Surrogate-model predictions

According to ML-r2SCAN+rVV10, cubic K<sub>2</sub>Se(111)/cubic Si(100) has a work of separation (WoS) of 0.6 J/m^2.
According to ML-r2SCAN+rVV10, P63/mmc Mg(0001) on Fm-3m Mg2Si(111) (remark: this method failed a lab check: work of separation) has a work of separation (WoS) of 0.8 J/m^2.
According to ML-r2SCAN+rVV10, body-centered cubic W(100)/orthorhombic PtGe(001) has a work of separation (WoS) of 4.3 J/m^2.
At the ML-r2SCAN+rVV10 level, trigonal Co<sub>2</sub>AlSi<sub>2</sub>(01-11)/cubic SrTl(111) shows a work of separation (WoS) of 1.7 J/m^2.
At the ML-r2SCAN+rVV10 level, orthorhombic YGe(001)/orthorhombic Sr<sub>2</sub>Nb<sub>2</sub>O<sub>7</sub>(010) (remark: this method failed a lab check: work of separation) shows a work of separation (WoS) of 1.2 J/m^2.
At the ML-r2SCAN+rVV10 level, L12 NbRh<sub>3</sub>(110)/orthorhombic YSi(111) shows a work of separation (WoS) of 3.9 J/m^2.
According to ML-r2SCAN+rVV10, hexagonal LaGa<sub>2</sub>(10-12)/hexagonal MoC(10-10) has a work of separation (WoS) of 2.7 J/m^2.
At the ML-r2SCAN+rVV10 level, CuAu-I-type MnPt(101)/cubic SrPd<sub>2</sub>(111) shows a work of separation (WoS) of 2.3 J/m^2.
At the ML-r2SCAN+rVV10 level, face-centered cubic Th(100)/orthorhombic TlAgTe(001) (remark: this method failed a lab check: work of separation) shows a work of separation (WoS) of 1.7 J/m^2.
According to ML-r2SCAN+rVV10, chalcopyrite MgGeP<sub>2</sub>(110)/cubic AlP(110) has a work of separation (WoS) of 2 J/m^2.
At the ML-r2SCAN+rVV10 level, rhombohedral Ti<sub>5</sub>Al<sub>2</sub>C<sub>3</sub>(0001)/tetragonal Pd<sub>4</sub>S(001) shows a work of separation (WoS) of 5.2 J/m^2.
At the ML-r2SCAN+rVV10 level, face-centered cubic Au(111)/monoclinic CoGe(100) shows a work of separation (WoS) of 2.1 J/m^2.
According to ML-r2SCAN+rVV10, monoclinic CuAl(10-1)/tetragonal CuAu(110) has a work of separation (WoS) of 2.9 J/m^2.
According to ML-r2SCAN+rVV10, monoclinic ZrSe<sub>3</sub>(101)/cubic SrTiO<sub>3</sub>(100) has a work of separation (WoS) of 0.5 J/m^2.
At the ML-r2SCAN+rVV10 level, α-Ga(111)/face-centered cubic Pt(111) shows a work of separation (WoS) of 3.7 J/m^2.
At the ML-r2SCAN+rVV10 level, Pm-3m CoGa(110) on P21/c Ca3WO6(001) (remark: this method failed a lab check: work of separation) shows a work of separation (WoS) of 1 J/m^2.